Predictions of a model fitted to DFT.

| formula | symmetry | case | functional | remark | result |
|---|---|---|---|---|---|
| rubidium potassium sulfide (RbKS) | F-43m | (110) surface | an ML model of the study of adsorption in HSE06+D4 (starting from r²SCAN's structures) | - | adsorption energy of sulfur from HSE06 with the D4 dispersion correction -0.43 eV |
| amorphous Si88W12 oxide | - | - | ML-r²SCAN with HSE06's shift | a learned potential made the glass; this method failed a lab check | predicted Tauc bandgap Eg 5.09 eV |
| Si₁₋ₓSnₓ (x = 0.125)/Si₁₋ₓGeₓ (x = 0.25) interface grown on Si₀.₉₃₇₅Sn₀.₀₆₂₅(001) | - | - | ML-HSE06 with spin–orbit coupling | this method failed a lab check | VBM of Si₀.₈₇₅Sn₀.₁₂₅ relative to Si₀.₇₅Ge₀.₂₅ 0.20 eV |
| largely disordered Tl3Zr on amorphous HfO2 with 7 O/nm² between them | - | - | ML-r2SCAN | a learned potential made the glass | unrelaxed work of separation 3.45 J m-2 |
| P₄BeAs₂B | I4/mcm | - | ML-r2SCAN | - | shear elastic modulus 52 GPa |
| europium scandium cobalt oxide (Eu₂Sc₃Co₃O₁₂) | P31m | (0001) surface | ML-r2SCAN | - | electron work function 5.53 eV |
| silver bismuth diselenide | I-42d | Se-site vacancy | ML-r²SCAN+rVV10 with HSE06 band edges | further charges may be stable | ε(0/-1) − Ev 0.83 eV |
| tantalum iron gallium arsenide (Ta₂Fe₃GaAs) | R3m | As on the Ta site | ML-r²SCAN+rVV10 with HSE06 band edges | further charges may be stable | ε(+1/0) − Ev 0.75 eV |